# Learned estimates of DFT results for real and hypothetical materials

perovskite cerium tantalum nitride (No. 62) | ML-r2SCAN meta-GGA | phonon cut-off frequency ν_max 809 1/cm
BaLaNiGa (No. 160) | ML-r2SCAN+rVV10 | 13 component of the elastic stiffness tensor in Voigt notation 12 GPa
hexagonal Hf(10-10) on top of tetragonal CuInS2(110), fit 2 | ML-r2SCAN+rVV10 | interface dipole -0.73 eV
C5H5AlF4KGdO (No. 57) | ML-r2SCAN + SOC | energy separation of the spin-split conduction bands 0.0 meV
FeCeO4 (No. 12), at 300 kelvin | ML-r2SCAN+U | phononic part of the thermal conductivity 7.2 W/(m·K)
TbWCo (No. 63) | ML-r2SCAN meta-GGA (remark: 4f moments left out) | maximum local moment m_max 1.38 μB
Ag5Al2F12 (No. 12) | ML-r2SCAN meta-GGA | cohesive energy of the solid 3.95 eV/atom
Hf3Ni3TeSe2O18 (No. 163) | ML-r2SCAN+U | Poisson's ratio (μ) 0.297
Be8Al16Ir3Pd21 (No. 65) | ML-r2SCAN meta-GGA | Fermi-surface rms average of vF 6.53 ×10⁵ m/s
Cu5Ga6Al (No. 12) | ML-r2SCAN meta-GGA | absorptance averaged over the solar spectrum in the opaque limit 23.3 %
Au5Sn on InGaAs2(001) | ML-r2SCAN with HSE06 band edges (remark: this method failed a lab check) | ΦBp 0.44 eV
Sr2Au3Zn2 (No. 12) | ML-r2SCAN meta-GGA | shear sound velocity 1.49 km/s
Mg2ScAsO6 (No. 14), (001) surface plane, from the bulk band edges | ML-r2SCAN meta-GGA | electron affinity χ 2.03 eV
Ca6Mn2Cr9Pd (No. 115) | ML-r2SCAN meta-GGA | minimum unscreened plasma energy over polarizations 1.10 eV
HfVCu2Ge4 (No. 99) | ML-r2SCAN meta-GGA | average elastic wave velocity vm 3.43 km/s
Sr5Nb4Fe (No. 15) | ML-r2SCAN meta-GGA | bare intraband plasma frequency ħω_p 1.85 eV